Surrogate-model predictions

monoclinic HfO2 (space group P21/c), B on Hf's site next to Nb on Hf's site by ML-estimated HSE06 → pairing energy (B_{Hf}⁻ + Nb_{Hf}⁻ ⇌ (B_{Hf}-Nb_{Hf})²⁻, positive = bound) 0.09 eV
4H-carborundum, Liᵢ-V_{Si} by ML-HSE06 → pairing energy (V_{Si}²⁻ + Liᵢ⁺ ⇌ (V_{Si}-Liᵢ)⁻, positive = bound) 3.35 eV